Rough figures, taken from calculations and perturbed at random

approximate HSE06 predicts that substitutional B on the C sublattice paired with a Si vacancy in 4H-SiC (remark: B_C–v_Si(0) can rearrange into a lower defect; B_C–v_Si(-1) can rearrange into a lower defect; B_C–v_Si can rearrange into a lower defect) has a transition level above valence band (0/-1) of 1.07 eV.
approximate HSE06 predicts that lithium on the gallium site paired with a hydrogen atom at an interstitial site in wurtzite GaN (P63mc) has a ε(+1/0) − E_V of -0.23 eV.